The following values are all machine-learning estimates of the named functional's results, rather than calculations or measurements. Some random noise has been added.

The pair binding energy (neutral charge states, negative if unbound) that ML-HSE06 assigns to the first-neighbour pair formed by a single Nb atom replacing Si and the P-on-Si substitution in SiGe (F-43m) is 0.4 eV.
ML-HSE06 predicts the pairwise binding energy for Pd occupying one Hf site in the first coordination shell of a single Ba atom replacing Hf in HfZrO4 (remark: all defects neutral) to be 1.05 eV.
The neutral-state binding energy obtained with ML-HSE06 for a single Cr atom replacing Si and one B atom in an interstitial position on neighbouring sites in SiGe, ordered as zinc blende (the real alloy is random) is 2.8 eV.
The predicted relaxed work of adhesion for a film of TiN(001) on B-type pentoxide-type Nb2O5(111) with B at a coverage of 0.55 ML at the interface (remark: this method failed a lab check: a work of adhesion's change between two substrates), using ML-r2SCAN+rVV10, is 1.38 J/m2.
Applied to a defect pair in SiGe (F-43m) with an extra Ta atom between lattice sites next to S occupying one Si site, ML-HSE06 gives the association energy (energy released on pairing, with all species neutral) as about 1.1 eV.
ML-HSE06 predicts the overall binding energy for the vacancy-dopant cluster SnN3V in silicon (remark: all defects neutral) to be 8.0 eV.
Entry for the Pt(001)/KCl(110) (rock salt structure) stack with O at 1/2 monolayer coverage between the layers (remark: this method failed a lab check: a work of adhesion's change between two substrates): ML-r2SCAN+rVV10 work of separation (relaxed, with the impurity staying on whichever surface gives the lower energy) = 0.78 J/m2.
In ML-r2SCAN+rVV10, the separation energy per unit area (after relaxation, impurity kept on the side that minimizes the energy) associated with Tl(0001) on Ga2O3(100) (β-gallia structure) with 1.07 ML of Si where the two meet (remark: this method failed a lab check: a work of adhesion's change between two substrates) is 0.6 J/m².
ML-r2SCAN puts the segregation energy (final minus initial energy as the dopant leaves the semiconductor interior for the best interface site) for YSi (CrB type) on SiGe(110) with an interstitial Ti atom at the interface (remark: an idealized interface) at -1.0 eV.
The best-site segregation energy that ML-r2SCAN assigns to a single B atom replacing Si placed at the Y2In-on-Si(111) interface (remark: an idealized interface) is about -1.37 eV.
System: Bi at a site normally held by Si at the interface between La and Si(111) (remark: an idealized interface); functional: ML-r2SCAN; interface segregation energy: -0.8 eV.
[ML-r2SCAN] The dopant segregation energy (positive if the dopant prefers the semiconductor interior to every interface site) for an interstitial Mo atom at the buried interface of Mn5Ge3-covered SiGe(110) (remark: an idealized interface) is -2.6 eV.
Result for a film of Ir(001) on pseudobrookite-type Ta3N5(011) with 1.3e15 atoms/cm² of F at the interface (remark: not checked against measurements), ML-r2SCAN level, work of separation after relaxation: 1.7 J/m2.
